Learned estimates of DFT results for real and hypothetical materials (not calculations)

monoclinic Br5Cd in Cm / ML-DFT-HSE06 / estimated band gap E_g: 2.28 eV
CdC2S2O6F6 in R-3 / ML-r2SCAN+rVV10 (remark: without LO-TO splitting) / top zone-centre optical mode: 1295 cm-1
monolayer phosphorene on graphite / ML-r2SCAN+rVV10 with HSE06 band edges (remark: this method failed a lab check) / n-type Schottky barrier height: 0.74 eV
β-(AlxGa1−x)2O3 (x = 0.375)/β-(AlxGa1−x)2O3 (x = 0.625) heterojunction, coherently strained to (−201)-oriented β-Ga2O3 / an ML model of a dielectric-dependent hybrid + SOC (remark: this method failed a lab check) / conduction-band edge of β-Al1.25Ga0.75O3 above that of β-Al0.75Ga1.25O3: 0.45 eV
chalcopyrite MgSb2Si / ML-DFT-r2SCAN / average lattice thermal conductivity κ_L at 300 K without isotope scattering (Boltzmann transport equation, r2SCAN): 12.0 W/m·K
monoclinic Mn2Nb2O7 in C2/m / ML-r2SCAN+U / K_0: 100 GPa
amorphous Si72Y24Ca4 oxynitride with 6% N / ML-DFT-r2SCAN (remark: a learned potential made the glass) / ε(0): 7.6
monoclinic Ag2Al2S3Te in C2, at a temperature of 300 K / ML-r2SCAN+rVV10 / lattice thermal conductivity κ_pure of isotopically pure material: 0.77 W/m·K